{"formula": "tetragonal MnSiAg2TeSe3", "sg": "I-42m", "xc": "ML-r2SCAN+rVV10 and PBEsol+U", "static relative permittivity": 10.8}
{"formula": "trigonal Al2Mn4Se6O25", "sg": "P-3", "xc": "ML-r2SCAN+U and HSE06", "static relative permittivity": 7.8}
{"formula": "TcO(SO4)", "sg": "C2/c", "xc": "ML-r²SCAN", "static relative permittivity": 18.0}
{"formula": "InGaSb2", "sg": "P-4m2", "xc": "ML-HSEsol", "static relative permittivity": 16.3}
{"formula": "monoclinic Ba8GeMo7O32", "sg": "P21/c", "xc": "ML-r2SCAN and HSE06", "static relative permittivity": 12.0}
{"formula": "orthorhombic TiTmTeClO5", "sg": "Cmcm", "xc": "ML-r²SCAN", "static relative permittivity": 20.6}
{"formula": "Rb2Mg2O3", "sg": "P21/c", "xc": "ML-r²SCAN", "static relative permittivity": 9.6}
{"formula": "orthorhombic Bi7O6F9", "sg": "Aem2", "xc": "ML-r2SCAN+rVV10 and HSE06", "static relative permittivity": 34.8}
{"formula": "orthorhombic CdY2BaO5", "sg": "Pnma", "xc": "ML-r²SCAN", "static relative permittivity": 20.2}
{"formula": "rhombohedral VCaO2", "sg": "R-3m", "xc": "ML-r2SCAN+U, with HSE06's ε∞", "static relative permittivity": 9.8}
{"formula": "tetragonal SnIn2ZnP4", "sg": "I-42m", "xc": "ML-r²SCAN", "static relative permittivity": 12.8}
{"formula": "monoclinic Mo6Sn3Mg3O11F14", "sg": "P21/m", "xc": "ML-r2SCAN and r2SCAN+rVV10", "static relative permittivity": 11.1}